{"compound": "non-crystalline Al0.32Sr0.26Nb0.26Hf0.16O1.71", "method": "ML-r2SCAN+rVV10", "remark": "a learned potential made the glass", "elastic modulus (E) [GPa]": 88}
{"compound": "Pb(110)/monolayer BiOBr", "method": "ML-r2SCAN+rVV10", "unrelaxed W_sep [J m-2]": 0.29}
{"compound": "CaAu2BiSb", "space_group": "P21/m", "system": "(10-1) surface", "method": "ML-r2SCAN+rVV10", "surface formation energy [J m-2]": 0.62}
{"compound": "non-crystalline Ga0.79Sc0.21Ox", "method": "ML-r2SCAN", "remark": "a learned potential made the glass", "formation energy E_f [eV/atom]": -2.51}